Output of a DFT surrogate for real and hypothetical materials (not calculations)

With ML-r2SCAN meta-GGA, we obtain for C in Ni at 750 K a grain boundary segregation free energy of -0.8 eV.

With ML-r2SCAN meta-GGA, we obtain for tetragonal SrCuAgSn2 in I-4m2, No. 119 a rigidity modulus of 24 GPa.

Calculations on tetragonal K7LiTe14Se2O36 in I-42d, No. 122 with ML-r2SCAN meta-GGA (remark: without LO-TO splitting) yield a highest optical phonon frequency at Γ of 848 cm⁻¹.

With ML-r2SCAN+rVV10, we obtain for Sr4Ca2Tl5 in P4 a formation energy of -0.5 eV/atom.

With ML-r2SCAN meta-GGA, we obtain for orthorhombic LaGaWO6 in Pmmn, No. 59 an electron band mass of 1.5 mₑ.

Calculations on monoclinic Fe10O11F9 in Pm, No. 6 with ML-HSE06 hybrid DFT yield an electronic dielectric constant of 4.6.

With ML-r2SCAN with hybrid band edges, we obtain for 4H-SiC covered by Ta0.9Y0.1O2.4 (remark: a learned potential made the glass; this method failed a lab check) a CBO (Ta0.9Y0.1O2.4 − 4H-SiC) of 0.3 eV.

Calculations on tetragonal V7RuSi16(110) in P4/mmm, No. 123 with ML-r2SCAN meta-GGA yield a specific surface energy of 2.1 J m-2.

Calculations on orthorhombic Hf2TiIr3Pd3S12 in Pmmm, No. 47 with ML-r2SCAN meta-GGA yield a bulk modulus K of 113 GPa.

With ML-HSE06 on a learned potential's paths, we obtain for Ti migration by the interstitial mechanism in Ti5Ca2O12 in C2/m (charge: 3, path: the easiest) a migration barrier E_m of 1.9 eV.

Calculations on rhombohedral ScTi2As3(10-14) in R-3m, No. 166 with an ML model of the study of adsorption in HSE06+D4 (starting from r2SCAN's structures) yield an energy of adsorption of fluorine from D4-corrected HSE06 of -1.8 eV.

Calculations on Ru(0001) with a BaH2(100) overlayer with ML-r2SCAN+rVV10 (remark: this method failed a lab check) yield a separation work of 2.4 J m-2.

Calculations on Hf2Cu on AlN(000-1) with ML-r2SCAN meta-GGA yield a specific interface energy γ_i of 1.6 J m-2.

With ML-r2SCAN meta-GGA, we obtain for hexagonal Zr2PtAuAl2 in P-6m2, No. 187 a formation energy of -0.9 eV/atom.

Calculations on La4ZnPd4Pt4S3 in P-42m with ML-r2SCAN meta-GGA yield a predicted E_g of 0.0 eV.

With ML-HSE06 hybrid DFT, we obtain for Ca4Nb2O9 in P-3c1 an electronic dielectric constant of 3.6.

With ML-r2SCAN and PBEsol+U, we obtain for monoclinic Y6MnSn2S14 in P21/c, No. 14 a low-frequency dielectric constant of 19.

Calculations on an amorphous SiO2–HfO2 dielectric stack incorporating a layer of B–W–O with cation fractions of 75% B and 25% W with ML-r2SCAN meta-GGA (remark: a learned potential made the glass; this method failed a lab check; the HfO2 is largely crystalline) yield a V_th shift of -0.20 V.

With ML-r2SCAN+rVV10, we obtain for NaWTe2 in P63/mmc a bulk modulus K of 54 GPa.

Calculations on Ca2PN3 in Cmce (at 300 K) with ML-r2SCAN meta-GGA yield a lattice thermal conductivity κ_pure of isotopically pure material of 8 W/m·K.

Calculations on the (001) surface of RhCuSn4 in I41/amd with ML-r2SCAN meta-GGA yield an electron work function of 4.4 eV.

Calculations on tetragonal BeSnP2 in P-4m2, No. 115 with ML-r2SCAN meta-GGA yield a hole effective mass m_h* of 0.4 mₑ.

With ML-r2SCAN meta-GGA, we obtain for rhombohedral LaHfV6Ge8 in R3m, No. 160 a rigidity modulus of 88 GPa.

With ML-r2SCAN meta-GGA, we obtain for tetragonal Rb2CaCdF6 in P4/mbm, No. 127 an electron band mass of 0.6 mₑ.

Calculations on orthorhombic Ba2Sr5HgSb6 in Cmce, No. 64 with ML-r2SCAN meta-GGA yield a rigidity modulus of 20 GPa.

With ML-r2SCAN+rVV10, we obtain for the neutral S vacancy in orthorhombic BiAlS3 in Ama2, No. 40 (S-rich conditions) a ΔE_f of 2.5 eV.

Calculations on La(001) on LiTaO3(10−10) (lithium niobate structure) with ML-r2SCAN+rVV10 with HSE06 band edges yield a φ_Bn of 0.5 eV.

Calculations on Cu on Zn's site in BeZnSi2As4 in I-4 with ML-HSE06 hybrid DFT (remark: further charges may be stable) yield a (0/1−) acceptor level above the valence band of 0.2 eV.

With ML-r2SCAN+rVV10, we obtain for a-Al26.3Si8.3Mg4.7O60.7 (remark: a learned potential made the glass) a Young modulus of 128 GPa.

With ML-HSE06+SOC, we obtain for the GaN/In0.25Al0.3125Ga0.4375N heterojunction, coherently strained to (10−10)-oriented ZnO (remark: this method failed a lab check) a CBO (In0.25Al0.3125Ga0.4375N − GaN) of -0.2 eV.

With ML-r2SCAN meta-GGA, we obtain for the (011) surface of AgSrP in Pnma a specific surface energy of 0.8 J m-2.

Calculations on Ta3Ge in I-4 with ML-r2SCAN meta-GGA yield an ω_p of 1.6 eV.